Q: What does ML-r2SCAN+rVV10 give for the NbC(001) (rock salt structure)/Au(111) interface (remark: this method failed a lab check)?
A: The work of interfacial separation per unit area is 1.81 J m⁻².

Q: What does ML-r2SCAN meta-GGA give for a-SiO2/a-HfO2 (oxide layer: 75% Ga + 25% Ca) (remark: a learned potential made the glass; this method failed a lab check; the HfO2 is largely crystalline)?
A: The threshold voltage shift ΔVth is -0.215 V.

Task: estimate the ML-r2SCAN+rVV10 result for cubic Bi16SiAs15 in I-43m, cubic.
Answer: bulk modulus K 46.6 GPa

Q: What does ML-r2SCAN meta-GGA give for the (10-1) surface of Nd2MgHfO6 in P21/c?
A: The E_surf is 1.49 J m⁻².

Q: What does ML-HSE06 hybrid DFT give for monoclinic Sc4Cr2Si3Ge3 in C2/c, monoclinic?
A: The estimated band gap is 0.00 eV.

Q: What does ML-r2SCAN+rVV10 with HSE06 band edges give for a Se-site vacancy in monoclinic GeSeO in P2_1/c, monoclinic (in the growth that favours it most) (remark: further charges may be stable)?
A: The defect formation energy at mid-gap is 1.26 eV.

Q: What does ML-r2SCAN meta-GGA give for monoclinic MnNiRhAl in P2/m, monoclinic?
A: The E_f is -0.67 eV/atom.

Q: What does ML-r2SCAN+rVV10 with HSE06 band edges give for Al3Sc(111) on Li2O(111) (antifluorite structure)?
A: The Schottky barrier Φn is 4.61 eV.